Approximate values from a learned model (not calculations):

## Mg$_{6}$CuAl (C2/c, #15)
ML-DFT (r2SCAN) results
mean sound speed: 3.5 km/s

## TiW$_{4}$Au$_{10}$ (I4/mmm, #139)
ML-DFT (r2SCAN) results
cohesive energy: 4.7 eV/atom